Estimated by a model fitted to DFT

Pm-3m KHgF3(110) on R-3m Ca2PI(10-14)
functional: ML-estimated r2SCAN+rVV10
ideal work of separation: 1.51 J/m²

Pm-3m cesium lead bromide (110) deposited on F-43m gallium antimonide (110)
functional: ML-estimated r2SCAN+rVV10
ideal work of separation: 0.35 J/m²

Pnma lanthanum indate (100) deposited on I41/a barium molybdate (001)
functional: ML-estimated r2SCAN+rVV10
ideal work of separation: 0.91 J/m²

Pm-3m TbHg(110) deposited on Pna21 zinc germanium nitride (010)
functional: ML-estimated r2SCAN+rVV10
remark: this method failed a lab check: work of separation
ideal work of separation: 2.48 J/m²

Im-3m chromium(100) deposited on Fm-3m magnesium sulfide (100)
functional: ML-estimated r2SCAN+rVV10
remark: this method failed a lab check: work of separation
ideal work of separation: 1.07 J/m²

Fm-3m Ag(111) on P63/mmc CuS(0001)
functional: ML-estimated r2SCAN+rVV10
ideal work of separation: 1.32 J/m²

P21/c TaON(100) on F-43m BeS(110)
functional: ML-estimated r2SCAN+rVV10
ideal work of separation: 1.58 J/m²

R-3c LaCuO3(10-14) deposited on P-6m2 molybdenum monocarbide (11-20)
functional: ML-estimated r2SCAN+rVV10
ideal work of separation: 4.06 J/m²

rutile-structured ruthenium dioxide (100) covered by zinc(0001)
functional: ML-estimated r2SCAN+rVV10
remark: this method has passed no lab check, and failed one on pairs that react
ideal work of separation: 1.63 J/m²

P-3m1 Sc2C(01-11) on P4/mbm V3B2(100)
functional: ML-estimated r2SCAN+rVV10
ideal work of separation: 3.41 J/m²

Im-3m K(111) on P63/mmc C(0001)
functional: ML-estimated r2SCAN+rVV10
ideal work of separation: 0.4 J/m²

R-3m PtTe(0001) on R-3m Bi(0001)
functional: ML-estimated r2SCAN+rVV10
ideal work of separation: 0.49 J/m²